# Machine-learning estimates for known or invented materials (not calculations)

Calculations on cubic GaSb(110) with a hexagonal NbSe2(0001) overlayer with ML-r2SCAN+rVV10 with HSE06 band edges (remark: this method failed a lab check) yield a Φ_Bn of 0.6 eV.
With ML-r2SCAN+rVV10 with HSE06 band edges, we obtain for chalcopyrite CaGeN2(110) with a hexagonal V2AlC(0001) overlayer (remark: this method failed a lab check) a Φ_Bn of 1.5 eV.
Calculations on monoclinic ZnV2O6(201) with a cubic CoSi(111) overlayer with ML-r2SCAN+rVV10 with HSE06 band edges (remark: this method failed a lab check) yield a Φ_Bn of 0.6 eV.
With ML-r2SCAN+rVV10 with HSE06 band edges, we obtain for Fm-3m Al(111) on Pnma Sr3SiO(010) (remark: this method failed a lab check) a Φ_Bn of 0.7 eV.
Calculations on cubic ZnGa2O4(111) with a tetragonal Ta3B2(110) overlayer with ML-r2SCAN+rVV10 with HSE06 band edges (remark: this method failed a lab check) yield a Φ_Bn of 0.0 eV.
With ML-r2SCAN+rVV10 with HSE06 band edges, we obtain for cubic CdTe(110) with a hexagonal TaB2(10-11) overlayer (remark: this method failed a lab check) a Φ_Bn of 0.1 eV.
With ML-r2SCAN+rVV10 with HSE06 band edges, we obtain for P63/mmc Sr(10-11) on I4/mmm Ca4As2O(001) (remark: this method failed a lab check) a Φ_Bn of 0.1 eV.
Calculations on I4/mmm In(101) on Pnma GeSe(100) with ML-r2SCAN+rVV10 with HSE06 band edges (remark: this method failed a lab check) yield a Φ_Bn of 0.6 eV.
Calculations on orthorhombic As2O5(100) with a fcc Al(110) overlayer with ML-r2SCAN+rVV10 with HSE06 band edges (remark: this method failed a lab check) yield a Φ_Bn of -0.2 eV.
Calculations on Pbcn Mo2C(010) on R-3m CdCl2(0001) with ML-r2SCAN+rVV10 with HSE06 band edges (remark: this method failed a lab check) yield a Φ_Bn of 0.3 eV.
With ML-r2SCAN+rVV10 with HSE06 band edges, we obtain for I41md NbP(001) on R-3m KPrTe2(10-11), fit 4 (remark: this method failed a lab check; 4f levels left out) a Φ_Bn of 0.4 eV.
With ML-r2SCAN+rVV10 with HSE06 band edges, we obtain for hexagonal CaIn2P2(0001) with a hexagonal Co(0001) overlayer (remark: this method failed a lab check) a Φ_Bn of 1.2 eV.
With ML-r2SCAN+rVV10 with HSE06 band edges, we obtain for orthorhombic BaSi2O5(100) with a tetragonal NbP(001) overlayer (remark: this method failed a lab check) a Φ_Bn of 1.1 eV.
Calculations on cubic CdTe(110) with a cubic TiN(100) overlayer with ML-r2SCAN+rVV10 with HSE06 band edges (remark: this method failed a lab check) yield a Φ_Bn of 0.2 eV.
With ML-r2SCAN+rVV10 with HSE06 band edges, we obtain for orthorhombic CaBr2(100) with a cubic FeCo(110) overlayer (remark: this method failed a lab check) a Φ_Bn of 2.7 eV.
With ML-r2SCAN+rVV10 with HSE06 band edges, we obtain for Fm-3m Au(100) on R3c BiAlO3(11-20) (remark: this method failed a lab check) a Φ_Bn of 1.2 eV.
Calculations on cubic PtP2(100) with a bcc Cr(111) overlayer with ML-r2SCAN+rVV10 with HSE06 band edges (remark: this method failed a lab check) yield a Φ_Bn of 1.0 eV.
Calculations on Fm-3m Ir(100) on F-43m GaAs(100), fit 2 with ML-r2SCAN+rVV10 with HSE06 band edges (remark: this method failed a lab check) yield a Φ_Bn of 1.1 eV.
With ML-r2SCAN+rVV10 with HSE06 band edges, we obtain for rhombohedral Bi2Te3(0001) with a fcc Au(100) overlayer (remark: this method failed a lab check) a Φ_Bn of -0.7 eV.
With ML-r2SCAN+rVV10 with HSE06 band edges, we obtain for trigonal CaO2H2(0001) with a hexagonal Mg(10-11) overlayer (remark: this method failed a lab check) a Φ_Bn of 2.3 eV.
With ML-r2SCAN+rVV10 with HSE06 band edges, we obtain for rhombohedral MoS2(0001) with a B2 TbMg(110) overlayer (remark: this method failed a lab check; 4f levels left out) a Φ_Bn of 0.5 eV.
With ML-r2SCAN+rVV10 with HSE06 band edges, we obtain for C2/m Ni3Sn4(001) on Fm-3m Xe(111) (remark: this method failed a lab check) a Φ_Bn of 3.1 eV.
Calculations on R-3m PtTe(0001) on Fm-3m CaO(100) with ML-r2SCAN+rVV10 with HSE06 band edges (remark: this method failed a lab check) yield a Φ_Bn of 4.2 eV.
Calculations on cubic CrN(100) with a hexagonal Pr(0001) overlayer with ML-r2SCAN+rVV10 with HSE06 band edges (remark: this method failed a lab check; 4f levels left out) yield a Φ_Bn of 0.5 eV.